At the ML-r2SCAN+rVV10 level, C8H6FNO (P21) shows a κ_L,min of 0.9 W/(m K).

According to ML-DFT (r2SCAN), LaMgAuGa (P4/mmm) (remark: probably metallic, and in good metals electrons carry most of the heat) has a κ_L,min of 0.49 W/(m K).